Estimates, from a fitted model

Columns: ML-estimated band gap [electron volts]; ML-estimated atomic volume [Å³]; ML-estimated melting point T_m [K]; ML-estimated static dielectric constant; ML-estimated incompressibility [gigapascals]
Cl12CuSb2Tl4: 1.74 28.2 580 16.0 21.0
CsHgSmTe3: 1.69 37.3 1200 14.1 20.9
Cu3NaTe4Ti: 1.30 26.0 1100 9.7 32.5
Ge0.0594Sn0.9306In0.02Ga0.02Te: 0.31 31.6 880 125 35.9
HgIn2Se2.47Te1.53: 1.22 30.5 1100 13.0 30.3
CuIn0.4Al0.6Cr4S8: 1.45 17.74 1600 11.5 97
Cd3SiS5: 2.95 22.6 1400 10.1 47.7
K2Eu2MgGe3O11: 3.18 14.62 1500 9.8 78